Estimated by a model fitted to DFT

monoclinic hafnium(IV) oxide, complex formed by a potassium dopant on a hafnium site and copper in an interstitial position | ML-DFT-HSE06 (remark: shallow levels aren't counted) | transition level above valence band (+2/+1): 0.74 eV